ML-r²SCAN+rVV10 predicts that RaAgSF [P4/nmm] has a me* (∥ ab) of 0.30 m_e. ML-r²SCAN+rVV10 predicts that tetragonal Ca5 S4 Te1 [I4/m, no. 87] has a me* (∥ ab) of 0.43 m_e.